Estimated by a model fitted to DFT

estimated HSE06 gives migration of the B(Zr)–V(Zr) pair in tetragonal zirconium dioxide (q=-5) a migration barrier of 2.56 eV.